Estimated by a model fitted to DFT

Calculations on the C_As-V_As pair, q = -2 in AlAs in F-43m (zinc-blende) with ML-predicted HSE06 yield a rate-limiting migration barrier of 2.6 eV.

Calculations on mobile interstitial Si in charge state 0 in β-Ga2O3 with ML-r2SCAN yield a hopping barrier for long-range diffusion of 0.64 eV.

With surrogate r2SCAN, we obtain for mobile interstitial Mn with charge +2 in Si (diamond-cubic) a migration barrier of 0.85 eV.

Calculations on the 0 state of mobile interstitial Ge in InP (zinc-blende) with estimated HSE06 yield an energy barrier for diffusion (excluding formation) of 0.85 eV.

With ML-r2SCAN, we obtain for vacancy-assisted Be on Ti sites (with V_Ti) [-6] in TiO2 (rutile) a migration barrier of 1.48 eV.

Calculations on diffusing Fe interstitials [+3] in Si2N2O in Cmc21 (orthorhombic) with ML-predicted r2SCAN yield a rate-limiting migration barrier of 0.69 eV.

Calculations on P atom at an interstitial site, q = +1 in MgO (rock-salt) with ML-predicted r2SCAN yield a migration barrier of 1.46 eV.

With ML-estimated r2SCAN, we obtain for Br migration by the interstitial mechanism in ZnSe in F-43m (zinc-blende, charge -1) a hopping barrier for long-range diffusion of 0.76 eV.

With ML-predicted r2SCAN, we obtain for Ge in interstitial configuration carrying total charge +2 in BAs (zinc-blende) a migration barrier of 1.97 eV.

Calculations on interstitial vanadium diffusion in CdTe (doubly positive) with ML-predicted DFT (r2SCAN) yield a migration barrier of 1.03 eV.

Calculations on C migration by the vacancy mechanism in In2O3 in Ia-3 (bixbyite, on O's site, paired with a vacancy of O, charge -2) with estimated r2SCAN yield a diffusion barrier of 2.55 eV.

With ML-predicted r2SCAN, we obtain for Mn on interstitial sites in charge state +3 in Hf0.5Zr0.5O2 in hafnia's polar orthorhombic form, with Hf and Zr in alternate (001) planes a long-range migration barrier of 2.15 eV.

Calculations on Ga migration by the vacancy mechanism in ZnS in F-43m (zinc-blende, on S's site, paired with a vacancy of S, charge +3) with ML-r2SCAN yield a diffusion barrier of 1.88 eV.

Calculations on Sb migration by the interstitial mechanism in Si3N4 in P63/m (β-phase, charge -1) with ML-estimated HSE06 yield a long-range migration barrier of 0.31 eV.

Calculations on the Si_Ge-V_Ge pair with charge -2 in Ge (diamond-cubic) with surrogate r2SCAN yield a long-range migration barrier of 1.28 eV.

Calculations on carbon hopping via vacancies in ZnO in P63mc (wurtzite, on Zn's site, paired with a vacancy of Zn, charge 0) with ML-r2SCAN yield an energy barrier for diffusion (excluding formation) of 2.92 eV.

Calculations on vanadium diffusing interstitially in zinc-blende gallium monophosphide (charge state +1) with estimated DFT-r2SCAN yield a migration barrier of 1.06 eV.

Calculations on S interstitial in the +2 charge state in ZrSiO4 (zircon-type) with ML-predicted r2SCAN yield a migration energy of 1.43 eV.

With estimated HSE06, we obtain for Te_O bound to a nearest-neighbour O vacancy, q = 0 in HfO2 (polar orthorhombic) a hopping barrier for long-range diffusion of 3.23 eV.

Calculations on interstitial Zr [+2] in zinc-blende ZnTe with surrogate HSE06 yield a hopping barrier for long-range diffusion of 1.5 eV.

Calculations on F atom at an interstitial site in TiSi2 (C54) with ML-estimated r2SCAN yield a hopping barrier for long-range diffusion of 0.99 eV.

Calculations on Zn on Cu moving with a neighbouring V_Cu in Cu in Fm-3m (fcc) with surrogate r2SCAN yield a migration energy of 0.82 eV.

Calculations on sulfur migration by the vacancy mechanism in BeO in P63mc (wurtzite, on O's site, paired with a vacancy of O, charge -2) with surrogate r2SCAN yield a long-range migration barrier of 5.45 eV.

With surrogate r2SCAN, we obtain for Na_Al–V_Al pair in the -5 charge state in θ-Al2O3 an energy barrier for diffusion (excluding formation) of 2.54 eV.